At the ML-r2SCAN meta-GGA level, tetragonal Co8V3 in P42/nmc, no. 137 shows a lowest plasmon of 12 eV.
According to ML-r2SCAN meta-GGA, tetragonal AuRh27Mn3Ta6Y3 in P4/m, no. 83 has a lowest plasmon of 11 eV.
According to ML-r2SCAN meta-GGA, MoPd6Sn in Cm has a lowest plasmon of 13 eV.
According to ML-r2SCAN meta-GGA, orthorhombic Sn3InAlLi in Imm2, no. 44 has a lowest plasmon of 13 eV.